Machine-learning estimates, not calculations

Compound  Theory  Remark  Result
Fd-3m MgCu2(100) on I41/amd MoB(001)  ML-predicted r2SCAN+rVV10  -  work per unit area to separate the interface into two free surfaces 3.19 J/m2
P6/mmm NbAu2(11-20) on P-3m1 SnS2(0001)  ML-predicted r2SCAN+rVV10  this method failed a lab check: work of separation  work per unit area to separate the interface into two free surfaces 1.31 J/m2
Pm-3m Pd3Sn(111) on P42/mnm TaO2(101)  ML-predicted r2SCAN+rVV10  -  work per unit area to separate the interface into two free surfaces 2.11 J/m2
CuZn(110)/NiSi(011) interface  ML-predicted r2SCAN+rVV10  this method has passed no lab check, and failed one on pairs that react  reversible work per unit area to separate the interface into two free surfaces 2.73 J/m2
P21/c Co2Al9(001) on I4/mmm Gd2BiO2(001)  ML-predicted r2SCAN+rVV10  -  work per unit area to separate the interface into two free surfaces 2.11 J/m2
I4/mmm In(110) on P-3m1 Ni2In3(01-11)  ML-predicted r2SCAN+rVV10  -  work per unit area to separate the interface into two free surfaces 1.61 J/m2
I4/mcm Ta2Ni(101) on P6/mmm LaGa2(10-11)  ML-predicted r2SCAN+rVV10  -  work per unit area to separate the interface into two free surfaces 3.15 J/m2
P21/c Co2Al9(001) on P63/mmc Ru(10-10)  ML-predicted r2SCAN+rVV10  -  work per unit area to separate the interface into two free surfaces 4.76 J/m2
Pm-3m CuAu3(100) on R-3m NaInSe2(10-14)  ML-predicted r2SCAN+rVV10  this method failed a lab check: work of separation  work per unit area to separate the interface into two free surfaces 1.14 J/m2
P63/mmc Sm(0001) on Pm-3m Cu3Au(110)  ML-predicted r2SCAN+rVV10  -  work per unit area to separate the interface into two free surfaces 3.17 J/m2
P42/mnm RuO2(110) on Pm-3m MgAu(110)  ML-predicted r2SCAN+rVV10  -  work per unit area to separate the interface into two free surfaces 2.44 J/m2